## Be2TeSe (Pma2, no. 28)
ML-r²SCAN+rVV10 results
E_f: -0.66 eV per atom